Properties predicted by machine learning for real and hypothetical materials.

the PbHfO3/SrZrO3 heterojunction, coherently strained to (001)-oriented SrTiO3 was studied in an ML model of a dielectric-dependent hybrid+SOC (remark: this method failed a lab check), where its ΔE_v (first layer relative to the second layer) equals 1.27 eV.
A (0001) slab of BeSr2H6 (P-3m1, #164) was studied in ML-r2SCAN, where its surface energy per unit area equals 0.44 J/m².
Within ML-r²SCAN+rVV10, a (21-31) slab of disilicon hexaiodide (R-3, #148) is found to have a surface energy per unit area of 0.13 J/m².
Be2W3B2 (Immm, #71) was studied in ML-r2SCAN, where its predicted bandgap equals 0.00 eV.
Y on Zn's site in YZn(BaO3)(OH) (Pmn21) was studied in ML-HSE06 (remark: further charges may be stable), where its acceptor ionization energy (0/-1) equals 4.12 eV.
Within ML-r2SCAN, the (100) surface of HfN2 (Pa-3) is found to have an ionisation energy of 3.80 eV.
Within ML-r2SCAN, a (0001) slab of Ca2MgB2Se6 (R-3m, #166) is found to have a surface energy per unit area of 0.06 J/m².
ZnSr2As2 (Cmc21, #36) was studied in ML-r²SCAN+rVV10, where its CBM effective mass equals 0.175 m_e.
Within ML-r²SCAN+rVV10, KRbAuS2Cl4 (C2/c) (remark: without LO-TO splitting) is found to have a highest optical phonon frequency at Γ of 512 cm⁻¹.
Pd with Sr in solid solution (800 K) was studied in ML-r2SCAN, where its grain boundary segregation free energy equals -1.01 eV.
Within ML-r²SCAN+rVV10 with HSE06 band edges, a sulfur vacancy in ScRbS2 (P-1, #2) (remark: further charges may be stable) is found to have an ε(+1/0) − E_v of 2.60 eV.
amorphous silicon magnesium oxynitride (Si0.69Mg0.31O1.403N0.191) was studied in ML-r2SCAN (remark: a learned potential made the glass), where its predicted E_gap (incl. tail states) equals 3.73 eV.